Compound & Symmetry & Method & Estimated band gap [eV] \\
\hline
KIn2F7 & Immm & ML-HSE06 & 6.24 \\